{"compound": "Au2Pt2Mn2Y7Ca", "space_group": "I4/mmm, #139", "method": "ML-r²SCAN", "root mean square (RMS) electron velocity on the Fermi surface [×10⁵ m/s]": 2.9}
{"compound": "TmAgSn", "space_group": "P63mc", "method": "ML-r²SCAN", "imaginary part of the interband dielectric function at 5 eV": 8.0}
{"compound": "SiBPO5", "space_group": "P3_121, #152", "method": "ML-r²SCAN", "band gap Eg neglecting spin-orbit coupling (r2SCAN) [eV]": 6.1}
{"compound": "InSc6Sb", "space_group": "P4/mmm, #123", "method": "ML-r²SCAN", "imaginary part of the interband dielectric function at 2 eV": 14}
{"compound": "Mg7Bi5", "space_group": "C2/m", "method": "ML-r2SCAN+rVV10", "estimated fundamental gap including spin–orbit effects [eV]": 0.0}
{"compound": "Hf5Sn3 on AlN(0001)", "method": "ML-r2SCAN with HSE06 band edges", "remark": "this method failed a lab check", "hole Schottky barrier [eV]": 3.4}
{"compound": "Hg2Cd2ZnTe5", "space_group": "I-4m2", "method": "ML-r2SCAN with spin–orbit coupling", "coefficient α of the linear-in-k spin splitting in the conduction band [eV Å]": 0.219}
{"compound": "Sn2ZrO6", "space_group": "C2/c, #15", "system": "(1 3 0) slab", "method": "ML-r²SCAN", "occupied surface-state energy relative to the VBM [eV]": 0.39}
{"compound": "Fe3Ga19Ti7La24", "space_group": "Pnma, #62", "method": "ML-r²SCAN", "energy of cohesion [eV/atom]": 4.2}
{"compound": "N13H8O3S", "space_group": "C2/c", "method": "ML-r2SCAN+rVV10 shifted to the HSE06 gap", "real part of the complex refractive index at 589 nm": 1.8}
{"compound": "AgPt3", "space_group": "Pm-3m, #221", "method": "ML-r²SCAN", "magnetic moment [μ_B/atom]": 0.00}
{"compound": "AgGe5Mo6Rh4", "space_group": "Fmm2, #42", "method": "ML-r²SCAN", "spin-orbit-corrected formation energy per atom [eV/atom]": -0.2}
{"compound": "VHf", "space_group": "P4/nmm, #129", "method": "ML-r²SCAN", "average interband dielectric loss factor ε″ over the 800–2500 nm band": 35}
{"compound": "CaP2O6", "space_group": "C2/c", "method": "ML-r2SCAN+rVV10", "Young's modulus [GPa]": 65}
{"compound": "MnH2Cl6", "space_group": "P-6m2, #187", "method": "ML-r2SCAN+U+rVV10 shifted to the HSE06 gap", "direct absorption edge (α = 1 μm⁻¹) [eV]": 2.1}
{"compound": "Al4Ti5", "space_group": "P6_3/mcm, #193", "method": "ML-r²SCAN", "ħω_p,min [eV]": 1.8}
{"compound": "BaB2Se4", "space_group": "Cc, #9", "system": "Nd incorporated on the Ba sublattice (NdBa)", "method": "ML-HSE", "remark": "further charges may be stable; 4f levels left out", "trap depth Ec − Et (0/-1) [eV]": 0.5}
{"compound": "Cu3NbZrTeI8", "space_group": "R-3m, #166", "method": "ML-r2SCAN+rVV10 shifted to the HSE06 gap", "theoretical maximum power conversion efficiency of a 0.5 μm thick solar cell from direct absorption [%]": 27}
{"compound": "Pd2CaSi", "space_group": "Pnma, #62", "method": "ML-r²SCAN", "magnetic moment [μ_B/atom]": 0.00}
{"compound": "Pd5YP2", "space_group": "Immm, #71", "method": "ML-r²SCAN", "ħω_p,min [eV]": 3.0}
{"compound": "Y8SiP3Te4", "space_group": "R-3m, #166", "method": "ML-r2SCAN+rVV10", "Re(ε) at 633 nm": 6}
{"compound": "FePSe", "space_group": "P2_1/c, #14", "method": "ML-r²SCAN", "maximum longitudinal phonon frequency at the Gamma point [1/cm]": 441}
{"compound": "Ga2SrMg6", "space_group": "P-62m, #189", "method": "ML-r²SCAN", "root mean square (RMS) electron velocity on the Fermi surface [×10⁵ m/s]": 7.0}
{"compound": "Hf2CN", "space_group": "C2/c, #15", "method": "ML-r²SCAN", "imaginary part of the interband dielectric function at 2 eV": 2.7}
{"compound": "BaHg2Zn2F10", "space_group": "P31m", "system": "at 300 K", "method": "ML-r²SCAN", "lattice thermal diffusivity αL [mm²/s]": 0.4}
{"compound": "Nb4MnTe4", "space_group": "P4/m, #83", "system": "neutral Te-site vacancy (VTe)", "method": "ML-r2SCAN+rVV10", "change in net magnetic moment per vacancy [Bohr magnetons]": 0.01}
{"compound": "NiRbBr3", "space_group": "P6_3/mmc, #194", "method": "ML-r2SCAN+U+rVV10", "estimated volume deformation potential of the band gap aV [eV]": 1.1}
{"compound": "PbScAg", "space_group": "P4/nmm, #129", "method": "ML-r²SCAN", "elastic stiffness constant C33 [GPa]": 102}
{"compound": "Co10ZrSc", "space_group": "Pmmm, #47", "method": "ML-r²SCAN", "imaginary part of the interband dielectric function at 5 eV": 6.8}
{"compound": "MgNiOF2", "space_group": "Pnnm, #58", "method": "ML-r²SCAN", "maximum local moment m_max [Bohr magnetons]": 1.7}
{"compound": "PtTl2O3", "space_group": "Pnma, #62", "method": "ML-r²SCAN", "effective mass of electrons along the crystallographic c axis [mₑ]": 0.7}
{"compound": "HfS3", "space_group": "P21/m", "system": "As on S's site", "method": "ML-DD-RSH-CAM", "remark": "further charges may be stable", "trap depth Ec − Et (+1/0) [eV]": 1.0}